# Approximate values from a learned model for possibly hypothetical materials

## monoclinic Pb₂Fe₂O₇ in #12, at a temperature of 300 K
ML-r2SCAN results
four phonon percent of heat carrying phonons scattering: 13.3

## triclinic SnIn₂TeSe₃ in #1, at a temperature of 300 K
ML-r²SCAN+rVV10 results
four phonon percent of heat carrying phonons scattering: 13.6

## tetragonal MnZrSnO₆ in #102, at a temperature of 300 K
ML-r²SCAN+U results
four phonon percent of heat carrying phonons scattering: 3.64

## tetragonal RbMoSbO₆ in #76, at a temperature of 300 K
ML-r2SCAN results
four phonon percent of heat carrying phonons scattering: 13.5

## tetragonal CdZnF₄ in #88, at a temperature of 300 K
ML-r2SCAN results
four phonon percent of heat carrying phonons scattering: 16.2

## tetragonal PbWO₄ (PWO) in #88, at a temperature of 300 K
ML-r2SCAN results
four phonon percent of heat carrying phonons scattering: 15.0

## tetragonal BaZnF₄ (barium zinc fluoride) in #88, at a temperature of 300 K
ML-r2SCAN results
four phonon percent of heat carrying phonons scattering: 23.6

## rhombohedral BaF₃ in #167, at a temperature of 300 K
ML-r2SCAN results
four phonon percent of heat carrying phonons scattering: 14.7

## triclinic Ba₃Sr₇CeSn₂O₁₄ in #1, at a temperature of 300 K
ML-r2SCAN results
four phonon percent of heat carrying phonons scattering: 11.2

## BaY2SiS6 in P1, at 300 K
ML-r2SCAN results
four phonon percent of heat carrying phonons scattering: 6.8

## triclinic Ba₂Cr₃O₈ in #2, at a temperature of 300 K
ML-r²SCAN+U results
four phonon percent of heat carrying phonons scattering: 5.06

## ZnHg2Sb2P4 in P63/mmc, at 300 K
ML-r2SCAN results
four phonon percent of heat carrying phonons scattering: 22.8

## monoclinic Tm₃Mn₃In₅CuS₁₄ in #5, at a temperature of 300 K
ML-r2SCAN results
four phonon percent of heat carrying phonons scattering: 12.1

## orthorhombic Rb₂Co₃Te₄ in #72, at a temperature of 300 K
ML-r2SCAN results
four phonon percent of heat carrying phonons scattering: 15.4

## monoclinic SrInMoF₆ in #4, at a temperature of 300 K
ML-r²SCAN+U results
four phonon percent of heat carrying phonons scattering: 26.5

## tetragonal AgNaLaNbO₅ in #129, at a temperature of 300 K
ML-r2SCAN results
four phonon percent of heat carrying phonons scattering: 14.2

## trigonal Ge₃Pt₂O(PO₄)₆ in #163, at a temperature of 300 K
ML-r2SCAN results
four phonon percent of heat carrying phonons scattering: 25.5

## Ba3SiO5 in P4/ncc, at 300 K
ML-r2SCAN results
four phonon percent of heat carrying phonons scattering: 18.4

## monoclinic Bi₁₁AsF₃₆ in #5, at a temperature of 300 K
ML-r2SCAN results
four phonon percent of heat carrying phonons scattering: 15.3

## rhombohedral Ba₂La₂ZnAm₂O₁₂ in #148, at a temperature of 300 K
ML-r2SCAN results
four phonon percent of heat carrying phonons scattering: 9.7

## orthorhombic SnPbSe₂O₈ in #40, at a temperature of 300 K
ML-r²SCAN+U results
four phonon percent of heat carrying phonons scattering: 23.4

## monoclinic Ga₂SiO₅ in #11, at a temperature of 300 K
ML-r2SCAN results
four phonon percent of heat carrying phonons scattering: 5.9

## orthorhombic ZnBeO₂ in #33, at a temperature of 300 K
ML-r2SCAN results
four phonon percent of heat carrying phonons scattering: 3.95

## cubic Cu₂WO₄ in #227, at a temperature of 300 K
ML-r2SCAN results
four phonon percent of heat carrying phonons scattering: 22.7

## monoclinic KCoTiS₃ in #11, at a temperature of 300 K
ML-r²SCAN+rVV10 results
four phonon percent of heat carrying phonons scattering: 11.0

## PtGeSe in Pca21, at 300 K
ML-r2SCAN results
four phonon percent of heat carrying phonons scattering: 2.62

## tetragonal V₃Ga₂W₄O₁₆ in #111, at a temperature of 300 K
ML-r²SCAN+U results
four phonon percent of heat carrying phonons scattering: 2.50

## monoclinic PbSO₄ (lead(II) sulfate) in #14, at a temperature of 300 K
ML-r2SCAN results
four phonon percent of heat carrying phonons scattering: 22.7

## triclinic RaBi₂Ga₂O₇ in #2, at a temperature of 300 K
ML-r2SCAN results
four phonon percent of heat carrying phonons scattering: 16.1

## monoclinic BaPbCr₂O₅ in #4, at a temperature of 300 K
ML-r²SCAN+U results
four phonon percent of heat carrying phonons scattering: 13.5

## orthorhombic SrCaCdSb₂ in #36, at a temperature of 300 K
ML-r²SCAN+rVV10 results
four phonon percent of heat carrying phonons scattering: 9.2

## orthorhombic Sr(ClO₂)₂ (strontium chlorite) in #68, at a temperature of 300 K
ML-r²SCAN+rVV10 results
four phonon percent of heat carrying phonons scattering: 11.4